Throughout this document, values are a machine-learned model's estimates of what the named functional would produce, not calculations or measurements. Some random noise has been added.

The neutral-pair binding energy (positive when the pair is more stable than its separate neutral parts) obtained with surrogate HSE06 for an added Nb atom on top of the layer adjacent to an added Zr atom on top of the layer in monolayer MoTe2 is 0.07 eV.
Note on a complex of an extra Mn atom between lattice sites and interstitial F at nearest-neighbour separation in fluorite CeO2: neutral binding energy (referenced to the two isolated neutral defects, positive if pairing is favoured) with surrogate HSE06 is 2.8 eV.
Next is Li at a site normally held by B adjacent to an extra Cu atom between lattice sites in cubic BN, where surrogate HSE06 puts the binding energy (energy released when two neutral defects form a neutral pair) at about 7.3 eV.
Surrogate HSE06 predicts the binding energy (energy released when two neutral defects form a neutral pair) for an interstitial Co atom and Bi on the O sublattice on neighbouring sites in rhombohedral LaAlO3 to be 3.2 eV.
The surrogate HSE06 prediction for the association energy (energy released on pairing, with all species neutral) of Bi occupying one O site next to Bi substituting for O in Al2O3 (R-3c) is 1.41 eV.
The surrogate HSE06 functional places the complex binding energy (sum of the two neutral formation energies minus that of the neutral pair) for a single Be atom replacing Ge directly beside Si occupying one Ge site in quartz-type GeO2 at 0.98 eV.
Method: surrogate HSE06; property: association energy (energy released on pairing, with all species neutral); structure: interstitial H and Si on the O sublattice on neighbouring sites in SrTiO3; value: 1.55 eV.
Surrogate HSE06 predicts the defect binding energy (pair and separate parts all uncharged, positive means bound) for a complex of Sb occupying one O site and a single Bi atom replacing La at nearest-neighbour separation in La2O3 to be about 3.2 eV.
Within surrogate HSE06, the association energy (energy released on pairing, with all species neutral) for one Pt atom in an interstitial position and an interstitial Sc atom on neighbouring sites in La2O3 comes to 1.0 eV.
For Ta on the Zn sublattice directly beside one Sc atom in place of a host Zn atom in ZnTe (F-43m), the surrogate HSE06 binding energy (neutral pair relative to its separate neutral parts, positive if bound) is 0.13 eV.
Modelling bulk hexagonal BN with a single Ta interstitial sitting right next to an extra Mn atom between lattice sites with surrogate HSE06, one finds that the neutral-pair binding energy is 1.6 eV.
The predicted binding energy (energy released when two neutral defects form a neutral pair) for Se substituting for S and Mn occupying one Mo site on neighbouring sites in bulk 2H-MoS2, using surrogate HSE06, is 0.3 eV.
In the surrogate HSE06 description of a defect pair in C (Fd-3m) with one Ca atom in place of a host C atom next to an extra Ni atom between lattice sites, the association energy (energy released on pairing, with all species neutral) is 6.8 eV.
